Estimated by a model fitted to DFT

## monoclinic HfO2, complex of a Be atom occupying a Hf site and a Fe_i interstitial
ML-estimated HSE06 results
binding energy (positive if they attract) (Be_Hf(-2) + Fe_i(+2) → Be_Hf–Fe_i(0)): 2.74 eV

## C [Fd-3m], Ge on the C sublattice in the first coordination shell of the Cr interstitial
ML-predicted HSE06 results
pair binding energy at total charge +2: 0.4 eV